Estimates, from a fitted model

# ML-estimated Debye temperature θ_D [kelvins]; ML-estimated heat conductivity [W/(cm K)]; ML-estimated shear modulus [GPa]; ML-estimated volume per atom [Å³]
Co2 H1 Mn1 O9 Rh2, 443 0.0321 60 10.0
In2 Pt3 Sr1, 260 0.412 55 21
Pd<sub>0.14</sub>Rh<sub>0.86</sub>, 450 1.24 125 13.9
As4 Sn1 Sr4 (P-43n, no. 218), 241 0.0116 24.9 30
Mn2 N1 (Pbcn, no. 60), 491 0.097 86 10.4
Bi<sub>0.65</sub>PdPb<sub>1.35</sub>, 153 0.147 19.9 24
N1 Ni3 Pb1, 246 0.109 49.1 12.3
Al3 Gd10 Ir1, 204 0.0233 27.7 28
MgHg7S8, 162 0.0078 15.0 24
Cd1 Cs1 Ga1 Te3, 133 0.0060 9.4 37
Al1 C1 Mo2 (P6<sub>3</sub>/mmc, no. 194), 514 0.277 112 13.0
Ir20 P6 Y3, 274 0.087 99 15.0
Ce1 Sb12 V4, 261 0.0152 45.4 23
Fe<sub>0.06</sub>Al<sub>0.94</sub>N, 892 0.294 121 10.6
N3 Ru1 (Pnma, no. 62), 487 0.227 73 10.3
Au<sub>0.11</sub>Pd<sub>0.89</sub>Te<sub>2</sub>, 207 0.151 25.9 24
Tl<sub>1.51</sub>Bi<sub>0.49</sub>Pd, 156 0.169 20.4 23
Bi1 In3, 106 0.178 9.2 28
Cl1 H10 I3 Pb1 Se1 Si4, 153 0.0104 5.6 21
Au1 O1 Pr1 Se2 (P4/nmm, no. 129), 199 0.0125 25.9 21
EuBr2·H2Au (Pnma), 150 0.0098 10.8 21
CaCr2As2, 274 0.179 30.5 18.7
Mg0.4Zn0.6O, 491 0.176 48.2 11.9
Al2 Ba3 O18 Si6 (P6/mcc, no. 192), 514 0.0211 49.7 14.0
BOBiS2, 215 0.0171 19.2 19.2
Y<sub>0.94</sub>Gd<sub>0.06</sub>As<sub>1.9</sub>, 303 0.0428 44.3 22
La1 Rh1 Tl5, 166 0.272 25.8 25
BaAuP3, 263 0.0185 31.3 23
Sr2.85Ba0.15ZnIrO6, 350 0.0180 47.7 13.7
Lu12Fe1.3Pb3.7, 192 0.0154 34.3 26
Ge3 Ir4 Lu4 Mg6 O26, 416 0.0334 62 11.2
ordered CrSb<sub>0.5</sub>P<sub>0.5</sub>, 401 0.068 71 15.8